Q: What does ML-r²SCAN give for the (100) facet of orthorhombic Ca3PN in Pnma, no. 62 (from the bulk band edges)?
A: The CBM depth below vacuum is 0.36 eV.

Task: estimate the ML-r2SCAN+U result for trigonal LaGd3Bi2C6O21 in P-3m1, no. 164.
Answer: Young's modulus 93 GPa